Estimated by a model fitted to DFT

When platinum manganese (101) (P4/mmm) with a TaNi2 (001) (I4/mmm) overlayer is calculated with ML-predicted r2SCAN+rVV10, the ideal work of separation is 3.95 J/m2.
We ran ML-predicted r2SCAN+rVV10 on indium monosulfide (010) (Pnnm) with a PrMg (110) (Pm-3m) overlayer (remark: this method failed a lab check: work of separation) and found that its ideal work of separation is 2.26 J/m2.
When zinc tungstate (010) (P2/c) with a Ta2Se (001) (P4/nmm) overlayer is calculated with ML-predicted r2SCAN+rVV10 (remark: this method failed a lab check: work of separation), the ideal work of separation is 0.54 J/m2.
When tantalum nitride (10-10) (P-6m2) with a cadmium (10-10) (P63/mmc) overlayer is calculated with ML-predicted r2SCAN+rVV10, the ideal work of separation is 1.02 J/m2.
We ran ML-predicted r2SCAN+rVV10 on CaAg (111) (Cmcm) with a vanadium nitride (100) (Fm-3m) overlayer and found that its ideal work of separation is 1.45 J/m2.
When Pm-3m TbZn(111) on R-3m CdCl2(0001) is calculated with ML-predicted r2SCAN+rVV10 (remark: this method failed a lab check: work of separation), the ideal work of separation is 1.82 J/m2.
We ran ML-predicted r2SCAN+rVV10 on Pm-3m FeCo(110) on Fm-3m CaS(100) (remark: this method failed a lab check: work of separation) and found that its ideal work of separation is 1.08 J/m2.
We ran ML-predicted r2SCAN+rVV10 on hafnium (10-10) (P63/mmc) with a Nb3Se4 (10-10) (P63/m) overlayer and found that its ideal work of separation is 2.01 J/m2.
We ran ML-predicted r2SCAN+rVV10 on RbDyO2 (10-14) (R-3m) with a Si3Ge (112) (P-4m2) [diamond structure (110)] overlayer and found that its ideal work of separation is 1.02 J/m2.
We ran ML-predicted r2SCAN+rVV10 on ZrRu (100) (Pm-3m) with a silver (110) (Fm-3m) overlayer and found that its ideal work of separation is 2.84 J/m2.
When P-3m1 Ag2F(01-11) on I4/mmm Y2BiO2(103) is calculated with ML-predicted r2SCAN+rVV10, the ideal work of separation is 1.79 J/m2.
When silica (101) (P41212) with an iridium trifluoride (0001) (R-3c) overlayer is calculated with ML-predicted r2SCAN+rVV10, the ideal work of separation is 2.08 J/m2.
We ran ML-predicted r2SCAN+rVV10 on PaAs (100) (Fm-3m) with a rhodium (100) (Fm-3m) overlayer and found that its ideal work of separation is 4.8 J/m2.
When silver chloride (110) (Fm-3m) with a V3B2 (100) (P4/mbm) overlayer is calculated with ML-predicted r2SCAN+rVV10 (remark: this method failed a lab check: work of separation), the ideal work of separation is 2.68 J/m2.
We ran ML-predicted r2SCAN+rVV10 on PdCu3 (100) (Pm-3m) with a zirconium diboride (11-20) (P6/mmm) overlayer and found that its ideal work of separation is 4.06 J/m2.
When germanium (100) (Fd-3m) with a lithium (100) (Im-3m) overlayer is calculated with ML-predicted r2SCAN+rVV10 (remark: this method failed a lab check: work of separation), the ideal work of separation is 2.09 J/m2.
When Ir4Si5 (10-1) (P21/m) with a platinum ditelluride (0001) (P-3m1) overlayer is calculated with ML-predicted r2SCAN+rVV10, the ideal work of separation is 1.07 J/m2.
When cerium (001) on a calcium fluoride (110) substrate is calculated with ML-predicted r2SCAN+rVV10 (remark: this method failed a lab check: a work of adhesion's change between two substrates), the ideal work of separation is 0.81 J/m2.
We ran ML-predicted r2SCAN+rVV10 on Fm-3m Pt(100) on P4/nmm AgLaOS(102) (remark: this method failed a lab check: work of separation) and found that its ideal work of separation is 2.08 J/m2.
We ran ML-predicted r2SCAN+rVV10 on phosphorus (010) (Cmce) with a barium selenide (100) (Fm-3m) overlayer and found that its ideal work of separation is 0.41 J/m2.
We ran ML-predicted r2SCAN+rVV10 on lutetium tantalate (010) (P2/c) with a cobalt (0001) (P63/mmc) overlayer (remark: this method failed a lab check: work of separation) and found that its ideal work of separation is 0.81 J/m2.
We ran ML-predicted r2SCAN+rVV10 on C2/m NbSb2(20-1) on Pna21 ZnSiN2(010) (remark: this method failed a lab check: work of separation) and found that its ideal work of separation is 0.97 J/m2.
We ran ML-predicted r2SCAN+rVV10 on Mo2GaC (10-12) (P63/mmc) with an indium (101) (I4/mmm) overlayer and found that its ideal work of separation is 2.06 J/m2.
When Imma Zn2SnO4(010) [spinel (110)] on Pnma LaYO3(001) is calculated with ML-predicted r2SCAN+rVV10, the ideal work of separation is 2.33 J/m2.
When scandium diboride (10-11) (P6/mmm) with a dimolybdenum boride (211) (I4/mcm) overlayer is calculated with ML-predicted r2SCAN+rVV10, the ideal work of separation is 4.09 J/m2.
When KDyS2 (0001) (R-3m) with a Nb4O5 (201) (P42/nmc) overlayer is calculated with ML-predicted r2SCAN+rVV10 (remark: this method failed a lab check: work of separation), the ideal work of separation is 0.38 J/m2.
We ran ML-predicted r2SCAN+rVV10 on BaAgSb (0001) (P63/mmc) with a niobium pentoxide (100) (C2/c) overlayer and found that its ideal work of separation is 0.77 J/m2.
When magnesium (0001) on a diamond-type carbon (001) substrate is calculated with ML-predicted r2SCAN+rVV10 (remark: this method failed its lab check), the ideal work of separation is 2.37 J/m2.
We ran ML-predicted r2SCAN+rVV10 on beryllium oxide (11-20) (P63mc) with a Na2PtO2 (001) (Immm) overlayer and found that its ideal work of separation is 0.56 J/m2.
We ran ML-predicted r2SCAN+rVV10 on Cmcm Zr3AlN(001) on Fm-3m Ir2P(111) and found that its ideal work of separation is 4.15 J/m2.
We ran ML-predicted r2SCAN+rVV10 on KDyS2 (0001) (R-3m) with a ThRh3 (100) (Pm-3m) overlayer (remark: this method failed a lab check: work of separation) and found that its ideal work of separation is 0.45 J/m2.
When lead telluride (100) (Fm-3m) with a tantalum oxynitride (100) (P21/c) overlayer is calculated with ML-predicted r2SCAN+rVV10, the ideal work of separation is 0.46 J/m2.